According to ML-r²SCAN, Mn2Pd3Au2 in C2/m, No. 12 has a bulk modulus of 150 GPa.
According to ML-r²SCAN, TmAuNb2O8 in P2/c has a bulk modulus of 141 GPa.